Estimates, from a fitted model

entry: CuSb<sub>2</sub>F<sub>12</sub> | ML-estimated static dielectric constant | 4.6

entry: NbNdS<sub>6</sub>Sr<sub>2</sub> | ML-estimated static dielectric constant | 27

entry: I4/mmm La2Sr0.62Ca0.38Cu2O6.03 | ML-estimated static dielectric constant | 30

entry: Zn<sub>0.9</sub>Se<sub>0.1</sub>O | ML-estimated static dielectric constant | 10

entry: CaRb<sub>2</sub>F<sub>4</sub> | ML-estimated static dielectric constant | 9

entry: AlSnTaO<sub>6</sub> | ML-estimated static dielectric constant | 21

entry: Nd2Ni0.8Zn0.2O4 | ML-estimated static dielectric constant | 22

entry: Mn<sub>1.8</sub>Co<sub>0.2</sub>Y<sub>2</sub>O<sub>7</sub> | ML-estimated static dielectric constant | 15

entry: K6LiFePt3Cl22 | ML-estimated static dielectric constant | 6.4